A neutral P vacancy in TlP5 [Pmc21] (P-rich) was studied in ML-r2SCAN, where its formation energy equals 1.23 eV.
the Cd2Ni4N3H6F9 (110) surface [Cmc21] was studied in ML-r2SCAN, where its surface energy equals 0.46 J/m².
Within ML-r2SCAN, Al2In3Ti3 [P-62m] is found to have a bulk modulus of 99 GPa.
Within ML-r²SCAN+rVV10, monolayer BiOCl on Hf(0001) is found to have a unrelaxed work of separation of 3.92 J/m².
Within ML-HSE06, the (100) surface of Ba2BiAlS5 [Pnma] (from the bulk band edges) is found to have an ionization potential of 6.39 eV.
The (21-3) surface of C15H11BrO [P-1] (from the bulk band edges) was studied in ML-HSE06, where its ionization potential equals 5.91 eV.
A neutral O vacancy in YScCoBiO6 [P-1] (O-rich) was studied in ML-r²SCAN+U, where its formation energy equals 3.80 eV.
SnGa6Hg5Se9S6 [P31m] was studied in ML-r2SCAN, where its electronic permittivity by r2SCAN equals 7.84.
Os(0001) on SrF2(111) (fluorite structure) was studied in ML-r²SCAN+rVV10 with HSE06 band edges, where its electron barrier equals 3.80 eV.
Na2ZnInSn4 [P1] was studied in ML-r2SCAN, where its bulk modulus equals 36.2 GPa.
Within ML-r²SCAN+rVV10, amorphous Ge41Se40Si19 (remark: a learned potential made the glass) is found to have a formation energy of -0.10 eV/atom.
Within ML-r2SCAN, Au4MgSc2Y [R-3m] is found to have a shear modulus of 29.4 GPa.